Predictions of a model fitted to DFT for materials that may not exist (not simulated directly):

ML-r²SCAN predicts that the Li3MgO5Ta (10-2) surface (P1) has an ionization energy of 5.8 eV.
an ML model of a learned potential gives amorphous silicon magnesium oxide (Mg/(Si+Mg) = 0.12) a mass density (ρ) of 2.2 g/cc.
ML-r2SCAN with HSE06 band edges predicts that Sn on Bi's site in BiCuPdSe3 (P212121) (in the growth that favours it most) (remark: further charges may be stable) has a formation energy (E_F = E_g/2) of 0.5 eV.
ML-r2SCAN with HSE06 band edges gives Al on Mg's site in MgZrN2 (R-3m) (remark: further charges may be stable) a (+1/0) thermodynamic transition level above the valence band edge of 2.1 eV.
ML-r²SCAN predicts that ordered Cd0.2Zn0.8Te (P21) has a ΔH_f of -0.6 eV per atom.
ML-r²SCAN gives the (111) surface of In7GaP8 (F-43m) a γ_surf of 0.9 J/m^2.
ML-r²SCAN predicts that F4IK (I4/mcm) has an effective mass of electrons of 1.1 m_e.
ML-r2SCAN with HSE06 band edges gives a Sc atom occupying a Cu lattice site in ordered CuGa0.5Al0.5Se2 (I-42m) (defect formation energy minimized over growth conditions) (remark: further charges may be stable) a formation energy (E_F = E_g/2) of 2.2 eV.
an ML model of the study of adsorption in HSE06+D4 (starting from r2SCAN's structures) predicts that the HfMnNi6 (0001) surface (P63/mmc) has a ΔE_ads of S (HSE06-D4) of -2.6 eV.
ML-r2SCAN with HSE06 band edges predicts that an O atom occupying a P lattice site in BaP10 (Cmc21) (remark: further charges may be stable) has a (+1/0) thermodynamic transition level above the valence band edge of 0.9 eV.
ML-r2SCAN+rVV10 with HSE06 band edges gives 1L WSe2 supported on RuO2(110) (remark: this method failed a lab check) an n-type Schottky barrier of 1.6 eV.
ML-r²SCAN predicts that the GaMn2Zn5 (010) surface (Pbam) has a WF of 4.3 eV.
ML-r²SCAN gives GaCoRe3Rh6W (F-43m) an unscreened plasma frequency of 3.1 eV.
ML-HSE06 + SOC gives In0.625Al0.3125Ga0.0625As/GaP grown on AlAs0.3125P0.6875(001) (remark: this method failed a lab check) a band offset VBM(In0.625Al0.3125Ga0.0625As) − VBM(GaP) of 0.6 eV.
ML-r2SCAN+rVV10 predicts that NiTe3Y4 (P2/c) has a K_0 of 58 GPa.
ML-r²SCAN predicts that a-Si0.342B0.658:H (27 at.% H, mass density 1.751 g cm⁻³) (remark: a learned potential made the glass) has a low-frequency dielectric constant of 11.